Estimated by a model fitted to DFT

Crystal  Functional  Remark  Work of separation [J/m²]
RuB<sub>2</sub> (210) with a K (110) overlayer  ML-predicted r2SCAN+rVV10  this method has passed no lab check, and failed one on pairs that react  1.35
Sr (10-10) (P6<sub>3</sub>/mmc) covered by Fe (110) (Im-3m)  ML-predicted r2SCAN+rVV10  -  2.31